Machine-learning estimates, not calculations

3C-SiC (F-43m), Al on Si's site next to interstitial Ni by ML-HSE06 hybrid DFT => binding energy (positive if they attract) (Fermi level at mid-gap) 0.69 eV
m-hafnium(IV) oxide, P_Hf-Li_i by ML-estimated HSE06 hybrid DFT => binding energy (positive if they attract) (P_Hf(-1) + Li_i(+1) → P_Hf–Li_i(0)) 0.98 eV
alpha-aluminum(III) oxide (R-3c), N_O-Sn_Al by estimated HSE06 hybrid DFT => binding energy (positive if they attract) (Fermi level at mid-gap) 1.25 eV
aluminium nitride, Cd_Al-Zn_Al by ML-predicted HSE06 hybrid DFT => binding energy (positive if they attract) (between neutral defects) 0.19 eV